A fitted model's guesses for known or invented materials (not calculations).

We ran ML-DFT (r2SCAN) on Ba6 Ca9 Cu6 Ge6 Mg4 Si9 [P4/nmm] and found that its intraband plasma frequency is 2.19 eV.

We ran ML-r2SCAN+rVV10 on Ni3S4 [Fd-3m] and found that its K_0 is 111 GPa.

We ran ML-DFT (r2SCAN) on Ge4 Mg1 N14 Y6 Zn3 [Pmn21] (remark: without LO-TO splitting) and found that its highest optical phonon frequency at Γ is 783 cm^-1.

When IrSn on AlP(001) is calculated with ML-DFT (r2SCAN), the interfacial energy σ is 0.84 J/m^2.

We ran ML-DFT (r2SCAN) on amorphous TiO2-Nb2O5-La2O3 (molar ratio 64.9:29.7:5.4) (remark: a learned potential made the glass) and found that its ε(0) is 27.9.

We ran ML-DFT (r2SCAN) on an isolated Si impurity in In [I4/mmm] and found that its heat of solution with respect to the pure elemental solute is 1.24 eV.

When the (114) Mo1 Rh3 Ti4 surface [I4/mmm] is calculated with ML-DFT (r2SCAN), the specific surface energy is 2.29 J/m^2.

We ran ML-DFT (r2SCAN) on amorphous Ni55N45 (remark: a learned potential made the glass; the modulus is about 15% above a fully relaxed glass's) and found that its elastic modulus (E) is 102 GPa.

When the (110) ordered LaHg0.5Cd0.5 surface [Fm-3m] is calculated with ML-RPBE, the ΔE_CO* (RPBE) is -1.12 eV.

We ran ML-DFT (r2SCAN) on the crystalline IrNb–amorphous hafnium oxide interface (remark: a learned potential made the glass; this method failed a lab check) and found that its effective work function (EWF) is 4.19 eV.

When C12H11F3N6 [P-1] is calculated with ML-r2SCAN+rVV10, the shear elastic modulus is 5.4 GPa.

We ran ML-r2SCAN+rVV10 on the (20-1) Ga3 S4 Sb1 surface [P21/m] and found that its ionization energy is 5.73 eV.

When Ga1 P2 Rb1 Si7 [P21/m] (temperature: 300) is calculated with ML-DFT (r2SCAN), the κ_L (avg., isotopically pure, 300 K, r2SCAN-BTE) is 9.5 W/mK.

When amorphous Sb18Si7Te75 is calculated with ML-r2SCAN+D3 (remark: a learned potential made the glass), the formation energy per atom (ΔE_f) is 0.04 eV atom⁻¹.

We ran ML-DFT (r2SCAN) on In5 Ir4 [C2/m] and found that its shear elastic modulus is 51 GPa.

We ran ML-r2SCAN+rVV10 on amorphous Si90B10 oxynitride with 95% N (remark: a learned potential made the glass) and found that its elastic modulus (E) is 250 GPa.